ML estimates

* YCu3Se3 in R-3: ML-rev-vdW-DF2 ΔEf -0.75 eV per atom